compound	space group	functional	remark	ω$_{max}$(Γ) [cm-1]
silver orthothioantimonite	Pna2$_{1}$	ML-DFT-r2SCAN	without LO-TO splitting	342
MnCrZrTe$_{4}$	Cm	ML-DFT-r2SCAN	without LO-TO splitting	227
CaCTeO$_{5}$	C2/m	ML-r²SCAN+U	without LO-TO splitting	1478
RhMg	P213	ML-DFT-r2SCAN	without LO-TO splitting	317